Surrogate-model predictions

hexagonal V2AlC(0001)/rhombohedral NaTmS2(0001) stack by ML-predicted r2SCAN+rVV10 (remark: this method failed a lab check: work of separation) → work of separation 1.36 J/m²
I4/mcm Nb5Si3(110) on Fm-3m Co(100) by ML-predicted r2SCAN+rVV10 → work of separation 4.47 J/m²
Fm-3m Co2FeSi(100) on I41/amd YSi2(101) by ML-predicted r2SCAN+rVV10 → work of separation 3.94 J/m²
Pnma PbBr2(100) on Fm-3m PbTe(110) by ML-predicted r2SCAN+rVV10 → work of separation 0.28 J/m²
Pm-3m NdCd(110) on Fm-3m PbTe(110) by ML-predicted r2SCAN+rVV10 (remark: this method failed a lab check: work of separation) → work of separation 1.24 J/m²
Co(0001)/TiSi2(111) (C54 type) interface by ML-predicted r2SCAN+rVV10 (remark: this method has passed no lab check, and failed one on pairs that react) → work of separation 3.47 J/m²
cubic Na(100)/orthorhombic Ru5Si3(010) stack by ML-predicted r2SCAN+rVV10 → work of separation 1.61 J/m²
Cmcm V2B3(010) on P6/mmm ThNi2(0001) by ML-predicted r2SCAN+rVV10 → work of separation 5.53 J/m²
TaN(11-20) [P-62m]/hexagonal Hf3Al3C5(0001) stack by ML-predicted r2SCAN+rVV10 → work of separation 3.47 J/m²
cubic NiAl(111)/tetragonal MoO2(001) stack by ML-predicted r2SCAN+rVV10 → work of separation 2.54 J/m²
hexagonal MoS2(0001)/cubic Li2S(110) stack by ML-predicted r2SCAN+rVV10 → work of separation 0.27 J/m²
tetragonal Ti5Si4(001)/cubic TaC(100) stack by ML-predicted r2SCAN+rVV10 → work of separation 2.47 J/m²
W(100) [Im-3m]/hexagonal VP(10-10) stack by ML-predicted r2SCAN+rVV10 → work of separation 4.25 J/m²
orthorhombic Pd7Se4(110)/hexagonal LaCu2(10-11) stack by ML-predicted r2SCAN+rVV10 → work of separation 2.62 J/m²
orthorhombic Sc2S3(001)/orthorhombic CsS(101) stack by ML-predicted r2SCAN+rVV10 → work of separation 0.87 J/m²
tetragonal BiOF(001)/cubic AlAs(100) stack by ML-predicted r2SCAN+rVV10 → work of separation 0.79 J/m²